{"formula": "Ru2HfIn", "sg": "Fm-3m", "xc": "ML-r2SCAN meta-GGA", "elastic stiffness constant C44 [GPa]": 95.8}
{"formula": "NbV3Ru28 intermetallic", "sg": "I4/mmm", "xc": "ML-r2SCAN meta-GGA", "elastic stiffness constant C44 [GPa]": 204.5}
{"formula": "Sc5CGa2In", "sg": "P4/mmm", "xc": "ML-r2SCAN meta-GGA", "elastic stiffness constant C44 [GPa]": 56.2}
{"formula": "zirconium titanium cobalt nitride Zr2Ti2CoN2", "sg": "C2", "xc": "ML-r2SCAN meta-GGA", "elastic stiffness constant C44 [GPa]": 108.8}
{"formula": "MnZnP2", "sg": "P21/m", "xc": "ML-r2SCAN meta-GGA", "elastic stiffness constant C44 [GPa]": 46.4}
{"formula": "Ru2ZnGa2 intermetallic", "sg": "P4/mbm", "xc": "ML-r2SCAN meta-GGA", "elastic stiffness constant C44 [GPa]": 88.2}
{"formula": "Hf2WZn intermetallic", "sg": "Cmcm", "xc": "ML-r2SCAN meta-GGA", "elastic stiffness constant C44 [GPa]": 60.2}
{"formula": "lanthanum gold oxide LaAuO3", "sg": "Pbcm", "xc": "ML-r2SCAN meta-GGA", "elastic stiffness constant C44 [GPa]": 54.6}
{"formula": "Hf4CN3", "sg": "Pm-3m", "xc": "ML-r2SCAN meta-GGA", "elastic stiffness constant C44 [GPa]": 160.4}
{"formula": "PtNiRhIr", "sg": "Pmm2", "xc": "ML-r2SCAN meta-GGA", "elastic stiffness constant C44 [GPa]": 149.9}
{"formula": "Ti4NbCo intermetallic", "sg": "P4/mmm", "xc": "ML-r2SCAN meta-GGA", "elastic stiffness constant C44 [GPa]": 57.7}
{"formula": "Mg7Zn16Sn4Se6S24", "sg": "Pm", "xc": "ML-r2SCAN meta-GGA", "elastic stiffness constant C44 [GPa]": 25.3}
{"formula": "Pd2Zn3Au intermetallic", "sg": "P4/mmm", "xc": "ML-r2SCAN meta-GGA", "elastic stiffness constant C44 [GPa]": 65.5}
{"formula": "Sc2SiBSe", "sg": "P63/mmc", "xc": "ML-r2SCAN meta-GGA", "elastic stiffness constant C44 [GPa]": 93.6}
{"formula": "La3MgPt intermetallic", "sg": "C2/m", "xc": "ML-r2SCAN meta-GGA", "elastic stiffness constant C44 [GPa]": 18.7}
{"formula": "Ca3Y6Al4Zn3Ga3", "sg": "P4/mmm", "xc": "ML-r2SCAN meta-GGA", "elastic stiffness constant C44 [GPa]": 46.1}